# Predictions of a model fitted to DFT for possibly hypothetical materials (not simulated directly)

monocalcium aluminate [P2$_{1}$/c, no. 14], silicon at the aluminum position by ML-hybrid DFT (HSE06) (remark: further charges may be stable) -> (+/0) CTL above the VBM 6.09 eV
titanium orthosilicate [Cmmm, no. 65], oxygen vacancy defect by ML-DD-RSH-CAM (remark: further charges may be stable) -> (+/0) CTL above the VBM 3.92 eV
Zr3N4 [I-43d], Ag on Zr's site by ML-r2SCAN with HSE06 band edges (remark: further charges may be stable) -> (+/0) CTL above the VBM 0.08 eV
AlInAg$_{2}$Se$_{4}$ [I$\bar{4}$, no. 82], zirconium at the indium position by ML-DD-RSH-CAM (remark: further charges may be stable) -> (+/0) CTL above the VBM 1.83 eV
Ti$_{2}$MgSr$_{3}$O$_{2}$F$_{12}$ [C222$_{1}$, no. 20], fluorine vacancy defect by ML-DD-RSH-CAM (remark: further charges may be stable) -> (+/0) CTL above the VBM 6.40 eV
Ba$_{3}$P$_{6}$O$_{6}$N$_{8}$ [P$\bar{3}$, no. 147], carbon at the nitrogen position by ML-hybrid DFT (HSE06) (remark: further charges may be stable) -> (+/0) CTL above the VBM 0.47 eV
Cd$_{3}$HgSe$_{4}$ [Pmn2$_{1}$, no. 31], native selenium interstitial by ML-hybrid DFT (HSE06) (remark: further charges may be stable) -> (+/0) CTL above the VBM 0.36 eV
Sc2Mo3O12 [Pbcn], C on O's site by ML-hybrid DFT (HSE06) (remark: further charges may be stable) -> (+/0) CTL above the VBM 3.58 eV
chalcopyrite silver gallium telluride, silicon at the gallium position by ML-r2SCAN with HSE06 band edges (remark: further charges may be stable) -> (+/0) CTL above the VBM 1.18 eV
skutterudite iridium triarsenide, tellurium at the arsenic position by ML-hybrid DFT (HSE06) (remark: further charges may be stable) -> (+/0) CTL above the VBM 0.36 eV
Bi$_{3}$Na$_{2}$RbBr$_{3}$F$_{9}$ [P$\bar{4}$2m, no. 111], fluorine vacancy defect by ML-r2SCAN with HSE06 band edges (remark: further charges may be stable) -> (+/0) CTL above the VBM 3.02 eV
Sr2In2O5 [Ima2], La on Sr's site by ML-hybrid DFT (HSE06) (remark: further charges may be stable) -> (+/0) CTL above the VBM 2.32 eV
K$_{3}$AsO$_{3}$Se [P2$_{1}$/m, no. 11], chlorine at the oxygen position by ML-DD-RSH-CAM (remark: further charges may be stable) -> (+/0) CTL above the VBM 3.25 eV
titanium dioxide [Pbca, no. 61], chromium at the titanium position by ML-r2SCAN with HSE06 band edges (remark: further charges may be stable) -> (+/0) CTL above the VBM 1.53 eV
TaBa$_{2}$N$_{3}$ [C2/c, no. 15], native tantalum interstitial by ML-hybrid DFT (HSE06) (remark: further charges may be stable) -> (+/0) CTL above the VBM 2.29 eV
Mg6O5S [C2/m], S vacancy by ML-DD-RSH-CAM (remark: further charges may be stable) -> (+/0) CTL above the VBM 4.13 eV